Rough figures, taken from calculations and perturbed at random

crystal  system  theory  binding energy for Cl_{O}[+1] + O_{i}[+1] → (Cl_{O}–O_{i})[+2] (energy released on pairing) [eV]
alpha-aluminum(III) oxide  Cl substitutional on O adjacent to a native O interstitial  approximate HSE06  0.44